Compound; Space group; Theory; Remark; Result
La4Co4IrRh17; R3m; ML-r2SCAN; probably metallic, and in good metals electrons carry most of the heat; minimum lattice thermal conductivity 0.8 W/(m K)
BaY₃Cr₂SbO₁₁; I4/mmm; ML-r2SCAN+U shifted to the HSE06 gap; -; refractive index at 589 nm (along c) 2.1
ZrMn₂; R3̄m; ML-r2SCAN; -; reflectance (650 nm) 56 %
Co2PdP3; P4/mmm; ML-r2SCAN; probably metallic, and in good metals electrons carry most of the heat; minimum lattice thermal conductivity 1.2 W/(m K)
TaRuZn₂; P4mm; ML-r2SCAN; -; resistivity times mean free path 16 ×10⁻¹⁶ Ω m²
Cr₂Nb₅; P4/mbm; ML-r2SCAN; -; interband ε2 (1 eV) 42
amorphous Si62Ga22Zr16 oxide; -; ML-r2SCAN with HSE06's shift; "a learned potential made the glass; this method failed a lab check"; refractive index at 633 nm 1.63
Ir4ZnIn3; P4/mmm; ML-r2SCAN; -; reflectance (633 nm) 52 %